# Learned estimates of DFT results (not simulated directly)

| Compound | Functional | Remark | n-type SBH [eV] |
|---|---|---|---|
| TiRh3 in contact with Si(001), with Bi segregated at the interface | ML-r²SCAN with HSE06 band edges | this method failed a lab check | 0.52 |
| GdB2 on CdTe(110) | ML-r²SCAN with HSE06 band edges | this method failed a lab check; 4f levels left out | 0.04 |
| RhSb in contact with Cd2SeTe(001) | ML-r²SCAN with HSE06 band edges | this method failed a lab check | 0.20 |
| Co in contact with Si(001) | ML-r²SCAN with HSE06 band edges | this method failed a lab check | 0.58 |
| LaPd5 in contact with ZnO(0001) | ML-r²SCAN with HSE06 band edges | this method failed a lab check | -0.60 |
| Pt3In in contact with F-terminated diamond(001) | ML-r²SCAN with HSE06 band edges | this method failed a lab check | 1.66 |
| Ni3Ge on AlSb(001) | ML-r²SCAN with HSE06 band edges | this method failed a lab check | 0.96 |
| Pt3In in contact with Ge(001) | ML-r²SCAN with HSE06 band edges | this method failed a lab check | 0.67 |
| ScRh in contact with InAlAs2(001) | ML-r²SCAN with HSE06 band edges | this method failed a lab check | 0.40 |
| BePd in contact with diamond(001) | ML-r²SCAN with HSE06 band edges | this method failed a lab check | 4.54 |
| WN in contact with InAlAs2(001) | ML-r²SCAN with HSE06 band edges | this method failed a lab check | 0.44 |
| Zr6FeAl2 on c-BN(001) | ML-r²SCAN with HSE06 band edges | this method failed a lab check | 3.21 |
| ZrBi in contact with c-BN(001) | ML-r²SCAN with HSE06 band edges | this method failed a lab check | 3.05 |
| WNi4 on β-Ga2O3(100) | ML-r²SCAN with HSE06 band edges | this method failed a lab check | 0.47 |
| Ti3Ga in contact with Si(001) | ML-r²SCAN with HSE06 band edges | this method failed a lab check | 0.30 |
| Hf3Si2 on F-terminated diamond(001) | ML-r²SCAN with HSE06 band edges | this method failed a lab check | 0.50 |
| Sc5Si3 in contact with Si(110), with S segregated at the interface | ML-r²SCAN with HSE06 band edges | this method failed a lab check | 0.25 |
| Ca5Ag3 in contact with AlGaN2(10-10) | ML-r²SCAN with HSE06 band edges | this method failed a lab check | 1.95 |
| ScRh3 on Ge(110) | ML-r²SCAN with HSE06 band edges | this method failed a lab check | 0.56 |
| Eu on Ge(110) | ML-r²SCAN with HSE06 band edges | this method failed a lab check | 0.66 |
| Nb6C5 in contact with Si(001) | ML-r²SCAN with HSE06 band edges | this method failed a lab check | 0.33 |
| PdGa5 on Ge(001) | ML-r²SCAN with HSE06 band edges | this method failed a lab check | 0.65 |
| Ti2Pd3 in contact with ZnS(110) | ML-r²SCAN with HSE06 band edges | this method failed a lab check | 1.22 |
| NiP in contact with SiGe(110) | ML-r²SCAN with HSE06 band edges | this method failed a lab check | 0.70 |